# Neural-network predictions for known or invented materials (not first-principles results)

A neutral O vacancy in MnPtTiO6 (space group P-31c) (O-rich) was studied in ML-r2SCAN, where its defect formation energy equals 2.49 eV. A neutral Se vacancy in HfZr2Se6 (space group P-31m) (Se-rich) was studied in ML-r2SCAN+rVV10, where its defect formation energy equals 3.53 eV. A neutral N vacancy in GeMn6N4 (space group P21) (N-rich) was studied in ML-r2SCAN, where its defect formation energy equals 1.09 eV. Within ML-r2SCAN, a neutral In vacancy in La3InTe2 (space group Immm) (In-rich) is found to have a defect formation energy of 1.61 eV.